# Predictions of a model fitted to DFT for possibly hypothetical materials (not simulated directly)

We ran ML-r2SCAN on Ag3NaGe2O6 (space group P1, #1) and found that its electron effective mass is 0.44 mₑ.
We ran ML-r2SCAN+rVV10 on B13H15PO4Zn (space group P-1, #2) and found that its electron effective mass is 4.4 mₑ.
We ran ML-r2SCAN on double perovskite MoYSr2O6 and found that its electron effective mass is 1.07 mₑ.
We ran ML-r2SCAN+U on Mn6FeO12 (space group P-1) and found that its electron effective mass is 1.93 mₑ.
We ran ML-r2SCAN on TiAlScO5 (space group Pbca, #61) and found that its electron effective mass is 2.8 mₑ.
When MoIn2O6 (space group Pbcn, #60) is calculated with ML-r2SCAN, the electron effective mass is 1.48 mₑ.
When Np2CoAgO4 (space group P2/c, #13) is calculated with ML-r2SCAN, the electron effective mass is 1.25 mₑ.
When Cr3GaMn2S8 (space group R-3m, #166) is calculated with ML-r2SCAN, the electron effective mass is 0.63 mₑ.
We ran ML-r2SCAN+rVV10 on GaAlSi2Se2 (space group R-3m) and found that its electron effective mass is 0.48 mₑ.
We ran ML-r2SCAN+rVV10 on SnBe4Te6 (space group Cc, #9) and found that its electron effective mass is 0.45 mₑ.
We ran ML-r2SCAN+rVV10 on CdIn4As4S (space group R3m) and found that its electron effective mass is 0.050 mₑ.
We ran ML-r2SCAN on Cu2VO3(AsO4) (space group Cm) and found that its electron effective mass is 7.5 mₑ.